Learned estimates of DFT results for materials that may not exist (not calculations)

ML-r2SCAN+rVV10 with HSE06 band edges gives Li on Rb's site in Rb2TeS in Pnma (remark: further charges may be stable) an E(0/-1) - E_VBM of 1.73 eV. ML-HSE gives nitrogen substituting for oxygen (N(O)) in K2TeO3 in P-3, No. 147 (remark: further charges may be stable) an E(0/-1) - E_VBM of 2.58 eV. ML-r2SCAN+rVV10 with HSE06 band edges gives manganese substituting for scandium (Mn(Sc)) in Sc2MgSe4 in Fd-3m, No. 227 (remark: further charges may be stable) an E(0/-1) - E_VBM of 0.79 eV. ML-r2SCAN with HSE06 band edges gives a missing germanium atom (v(Ge)) in EuAg2GeSe4 in I222, No. 23 (remark: further charges may be stable) an E(0/-1) - E_VBM of 0.17 eV. ML-DD-RSH-CAM predicts that a vanadium antisite on the bismuth site in BiVS4 in I41/a, No. 88 (remark: further charges may be stable) has an E(0/-1) - E_VBM of 0.82 eV. ML-HSE gives nickel substituting for germanium (Ni(Ge)) in Ba2GeSe4 in Ama2, No. 40 (remark: further charges may be stable) an E(0/-1) - E_VBM of 0.73 eV. ML-HSE predicts that germanium substituting for arsenic (Ge(As)) in PtSi3As2 in P1, No. 1 (remark: further charges may be stable) has an E(0/-1) - E_VBM of 0.00 eV. ML-HSE predicts that a missing potassium atom (v(K)) in KIn3P2Te2 in P-4m2, No. 115 (remark: further charges may be stable) has an E(0/-1) - E_VBM of 0.06 eV.